{"compound": "In3Al3Mg3N8", "space_group": "P2/m", "method": "ML-r2SCAN meta-GGA", "optical dielectric constant": 5.5}
{"compound": "Mo3Tl5O20", "space_group": "P1", "method": "ML-r2SCAN+U and HSE06", "optical dielectric constant": 4.0}
{"compound": "CaSc2O4", "space_group": "Pmmn", "method": "ML-r2SCAN and HSE06", "optical dielectric constant": 3.8}
{"compound": "AgLaSrO3", "space_group": "P21/m", "method": "ML-r2SCAN meta-GGA", "optical dielectric constant": 4.0}
{"compound": "PbCH5SBr3", "space_group": "Pm", "method": "ML-HSE06 hybrid DFT", "optical dielectric constant": 4.3}
{"compound": "Hf3Ca2O8", "space_group": "C2/m", "method": "ML-r2SCANh", "optical dielectric constant": 3.5}
{"compound": "OsCs2Cl6", "space_group": "Fm-3m", "method": "ML-HSE06 hybrid DFT", "optical dielectric constant": 3.1}
{"compound": "NiCs2O3", "space_group": "Cmce", "method": "ML-HSE06, on the structure from r2SCAN", "ε∞ (HSE06)": 3.6}
{"compound": "BaMn3C4O12", "space_group": "R32", "method": "ML-r2SCAN+U and HSE06", "optical dielectric constant": 2.9}
{"compound": "GaKO2", "space_group": "Pna21", "method": "ML-r2SCAN meta-GGA", "electronic contribution to the dielectric constant from r2SCAN": 2.9}
{"compound": "ScSb3F18", "space_group": "P-6", "method": "ML-HSE06 hybrid DFT", "optical dielectric constant": 2.1}
{"compound": "GaMg2AgSe4", "space_group": "I-42m", "method": "ML-HSE06 hybrid DFT", "optical dielectric constant": 5.3}